Estimates, from a fitted model

For each compound: ML-estimated high-frequency relative permittivity; ML-estimated bulk modulus [GPa]; ML-estimated average volume per atom [Å³]; ML-estimated band gap energy [eV]
AsCl5, 3.4 7.6 28.9 3.05
MoN2, 15 333 9.72 1.54
Mg0.98Fe0.02O, 3.0 166 9.32 5.48
In0.9215Rh0.0285O, 6.3 119 15.49 1.81
CoAs4O9, 3.6 45.5 13.59 3.00
Yb0.6Ho0.4FeO3, 5.3 171 11.17 1.98
Te6I2O11, 5.2 36.8 17.90 2.98
Al0.205B0.205In0.05Ga0.54N, 4.7 205 10.44 3.96